{"formula": "RbAgBr6", "sg": "P-1", "xc": "ML-r2SCAN+rVV10", "CBM effective mass [m₀]": 0.8}
{"formula": "CaSr2MoN4", "sg": "Pmn21", "xc": "ML-DFT-r2SCAN", "CBM effective mass [m₀]": 1.5}
{"formula": "K5CrBr8", "sg": "Cmmm", "xc": "ML-r2SCAN+U+rVV10", "CBM effective mass [m₀]": 14}
{"formula": "GeO16Zr7", "sg": "No. 2", "xc": "ML-DFT-r2SCAN", "CBM effective mass [m₀]": 3}
{"formula": "HO2Sc", "sg": "No. 166", "xc": "ML-r2SCAN+U", "CBM effective mass [m₀]": 1.5}
{"formula": "YCoS3", "sg": "Pnma", "xc": "ML-DFT-r2SCAN", "CBM effective mass [m₀]": 1.1}
{"formula": "GeMg4S6", "sg": "No. 64", "xc": "ML-r2SCAN+rVV10", "CBM effective mass [m₀]": 0.5}
{"formula": "Br2Ca6Cl16CsInNa2", "sg": "No. 148", "xc": "ML-r2SCAN+rVV10", "CBM effective mass [m₀]": 1.1}
{"formula": "BaCuGeLiSe4", "sg": "No. 44", "xc": "ML-r2SCAN+rVV10", "CBM effective mass [m₀]": 0.5}
{"formula": "C12H28BrN", "sg": "No. 82", "xc": "ML-r2SCAN+rVV10", "CBM effective mass [m₀]": 0.9}
{"formula": "F6MgMnNa2", "sg": "No. 14", "xc": "ML-r2SCAN+U", "CBM effective mass [m₀]": 0.5}
{"formula": "Tl2CaNpSe4", "sg": "P2/m", "xc": "ML-r2SCAN+rVV10", "CBM effective mass [m₀]": 4}
{"formula": "CoLa2O6Zn", "sg": "No. 148", "xc": "ML-r2SCAN+U", "CBM effective mass [m₀]": 2.0}
{"formula": "CsCuPuSe3", "sg": "No. 63", "xc": "ML-r2SCAN+rVV10", "CBM effective mass [m₀]": 8}
{"formula": "F2MgO2Sr2", "sg": "No. 139", "xc": "ML-DFT-r2SCAN", "CBM effective mass [m₀]": 0.5}
{"formula": "manganese selenate (MnSeO4)", "sg": "No. 62", "xc": "ML-r2SCAN+U", "CBM effective mass [m₀]": 0.5}
{"formula": "lead magnesium tungstate (Pb2MgWO6)", "sg": "No. 225", "xc": "ML-DFT-r2SCAN", "CBM effective mass [m₀]": 0.9}
{"formula": "AsIn2PSr", "sg": "No. 186", "xc": "ML-r2SCAN+rVV10", "CBM effective mass [m₀]": 0.09}
{"formula": "IMoTaTe3", "sg": "No. 53", "xc": "ML-r2SCAN+rVV10", "CBM effective mass [m₀]": 0.8}
{"formula": "CaHfCl6", "sg": "P-31c", "xc": "ML-r2SCAN+rVV10, without spin-orbit coupling, over all directions", "CBM effective mass [m₀]": 6}
{"formula": "LaHo3S6", "sg": "P21/m", "xc": "ML-r2SCAN+rVV10", "CBM effective mass [m₀]": 0.7}
{"formula": "barium cerium niobate (Ba2CeNbO6)", "sg": "No. 12", "xc": "ML-r2SCAN+U", "CBM effective mass [m₀]": 0.8}
{"formula": "Mn4O14PdY2Zn2", "sg": "No. 1", "xc": "ML-DFT-r2SCAN", "CBM effective mass [m₀]": 1.7}
{"formula": "AgAu5Pb2Se8", "sg": "No. 14", "xc": "ML-r2SCAN+rVV10", "CBM effective mass [m₀]": 0.5}
{"formula": "Ca4Cu2MoO12W", "sg": "No. 83", "xc": "ML-DFT-r2SCAN", "CBM effective mass [m₀]": 1.9}
{"formula": "CaHg2O3", "sg": "C2/c", "xc": "ML-r2SCAN+rVV10", "CBM effective mass [m₀]": 0.6}
{"formula": "C10H12BSnO3S", "sg": "No. 4", "xc": "ML-r2SCAN+rVV10", "CBM effective mass [m₀]": 4}
{"formula": "Al6GeSe3Si2", "sg": "No. 33", "xc": "ML-DFT-r2SCAN", "CBM effective mass [m₀]": 0.5}
{"formula": "Ag3F9Fe2", "sg": "No. 10", "xc": "ML-DFT-r2SCAN", "CBM effective mass [m₀]": 18}
{"formula": "C6H12CaO12Zn", "sg": "No. 15", "xc": "ML-r2SCAN+rVV10", "CBM effective mass [m₀]": 6}
{"formula": "Ca5SnTe6", "sg": "No. 12", "xc": "ML-r2SCAN+rVV10", "CBM effective mass [m₀]": 0.4}
{"formula": "Cu2NaO4Y", "sg": "No. 139", "xc": "ML-r2SCAN+U", "CBM effective mass [m₀]": 0.9}